Within ML-DFT (r2SCAN), monoclinic ScY3Se6 [P2_1/m] is found to have a high-frequency relative permittivity of 7.65.

Within ML-RPBE, the monoclinic Ge3Ta7N12(20-1) surface [C2/m] is found to have a hydrogen adsorption energy calculated with the RPBE functional of -0.25 eV.

Br on O's site in LaGaO3 [R-3c] (in the growth that favours it most) was studied in ML-r2SCAN with HSE06 band edges (remark: further charges may be stable), where its defect formation energy at mid-gap equals 3.65 eV.

Within ML-DFT (r2SCAN), hexagonal ordered B2Se1.5S1.5 [P-62c] is found to have an estimated band gap of 2.27 eV.

the monoclinic CaFe2Si6NiO17(310) surface [C2/c] (from the bulk band edges) was studied in ML-r2SCAN+U, where its E_vac − E_VBM equals 7.64 eV.

Within ML-DFT (r2SCAN), the Fe3Ti/a-Al2O3 interface, interfacial oxygen 7 nm⁻² (remark: a learned potential made the glass) is found to have a work of adhesion Wad for rigid separation of 2.65 J m-2.

Within ML-DFT (r2SCAN), the InMo/a-HfSiO4 interface (remark: a learned potential made the glass; this method failed a lab check) is found to have a metal gate effective work function of 4.23 eV.

Within ML-r2SCAN+rVV10, rhombohedral CeAu2Cl6 [R3] is found to have a valence-band hole effective mass of 5.8 mₑ.

Within ML-r2SCAN with HSE06 band edges, ZrB12 on InGaP2(001) (remark: this method failed a lab check) is found to have an n-SBH of 0.59 eV.

Within ML-r2SCAN+D3, non-crystalline GeAsSbTeS (atomic ratio Ge:As:Sb:Te:S = 16:16:20:26:22) (remark: a learned potential made the glass) is found to have a per-atom formation energy of -0.03 eV atom⁻¹.

Lu2Ti2O7 (110) on a HfN (100) substrate was studied in ML-r2SCAN+rVV10 (remark: this method failed a lab check), where its work of separation W_sep equals 1.76 J m-2.

Within ML-r2SCAN+rVV10, the Ni (111)/Ta2O5 (110) (B-type pentoxide type) interface (remark: this method failed a lab check) is found to have a work of separation W_sep of 1.39 J m-2.

BaPa2O6 [C2/m] was studied in ML-DFT (r2SCAN) (remark: without LO-TO splitting), where its highest-frequency Γ mode without LO–TO splitting equals 661 1/cm.

Hf3AlN (001) deposited on Ge (110) was studied in ML-r2SCAN+rVV10 with HSE06 band edges (remark: this method failed a lab check), where its n-SBH equals 0.64 eV.

Within ML-r2SCAN+rVV10 with HSE06 band edges, Pb (111) deposited on Mg4Nb2O9 (0001) (remark: this method failed a lab check) is found to have an n-SBH of 1.75 eV.

rhombohedral ScFe(GaO3)2 [R-3] (at 300 kelvin) was studied in ML-DFT (r2SCAN), where its κ_lat without phonon-isotope scattering equals 10.1 W/m·K.

trigonal LiZnLuF6 [P-31c] was studied in ML-DFT (r2SCAN), where its effective mass of electrons equals 0.59 mₑ.

A neutral Te vacancy in orthorhombic Hg2BeTe3 [Imm2] (Te-rich chemical potentials) was studied in ML-DFT (r2SCAN), where its defect formation energy equals 1.40 eV.

In on Ga's site in InGaAs2 [R3m] (in the growth that favours it most) was studied in ML-r2SCAN+rVV10 with HSE06 band edges (remark: further charges may be stable), where its defect formation energy at mid-gap equals -0.07 eV.

Within ML-r2SCAN+rVV10, GdNbO4 (010) on a Cu2ZnSnS4 (001) substrate, coincidence cell 3 (remark: this method failed a lab check) is found to have a work of separation W_sep of 0.88 J m-2.

ScB2 (11-20) on a Tl2O (0001) substrate was studied in ML-r2SCAN+rVV10 (remark: this method failed a lab check), where its work of separation W_sep equals 1.02 J m-2.

A neutral O vacancy in Cu2Ta4O11 [Cc] (O-rich) was studied in ML-r2SCAN+U, where its defect formation energy equals 5.03 eV.

amorphous As30Sb19Te51 was studied in ML-r2SCAN with HSE06's shift (remark: a learned potential made the glass; this method failed a lab check), where its estimated optical band gap Eg from the Tauc plot equals 0.65 eV.

non-crystalline 28.9Lu2O3-51.9HfO2-19.3La2O3 (mol%) was studied in ML-r2SCAN+rVV10 (remark: a learned potential made the glass), where its energy of formation ΔEf equals -3.75 eV atom⁻¹.